Estimates, from a fitted model

# ML-estimated formation enthalpy [eV/atom]; ML-estimated temperature of fusion [kelvins]; ML-estimated modulus of compression [GPa]; ML-estimated highest phonon frequency [cm⁻¹]; ML-estimated Young's modulus [GPa]
Na3Be2Cl7 | -1.95, 648, 19.7, 610, 23.2
HMg2BiBr2O3 | -1.87, 1046, 35.6, 1900, 50.1
Ti2PN6 | -0.84, 1593, 181, 1200, 271
ErAl8Ni4 | -0.57, 1581, 124, 410, 204
CsAuF4 (cesium tetrafluoroaurate) | -1.88, 638, 17.7, 570, 19.7
LaIn | -0.59, 1456, 48.7, 120, 56
RbCa2SiF9 | -3.84, 1039, 47.5, 720, 59
NiH2 (nickel dihydride) | 0.01, 902, 144, 1200, 158